Machine-learning estimates, not calculations

At the ML-r2SCAN level, diffusing Nb interstitials in charge state +3 in zinc-blende GaAs shows an activation energy for migration of 1.63 eV.
According to ML-r2SCAN, interstitial Ti atoms carrying total charge +4 in ZnS in F-43m (zinc-blende) has a diffusion barrier of 1.82 eV.